Calculated results with some random noise added

monoclinic HfO2, calcium in place of one hafnium atom paired with sulfur at an oxygen site by approximate HSE06 -> 0/-2 charge-state transition energy above the VBM 2.76 eV
alpha-Al2O3 [R-3c], substitutional yttrium on the aluminum sublattice beside yttrium in place of one aluminum atom by approximate HSE06 -> neutral complex dissociation energy 0.67 eV